Estimated by a model fitted to DFT

The Li_Hf-W_Hf complex in baddeleyite-type HfO2 was studied in ML-HSE06 hybrid DFT, where its binding energy (positive if they attract) (Li_Hf(-1) + W_Hf(+2) → Li_Hf–W_Hf(+1)) equals 0.79 eV.
The Re_In-Zn_In complex in bixbyite In2O3 was studied in ML-estimated HSE06 hybrid DFT, where its binding energy (positive if they attract) (Re_In(+4) + Zn_In(-1) → Re_In–Zn_In(+3)) equals 1.73 eV.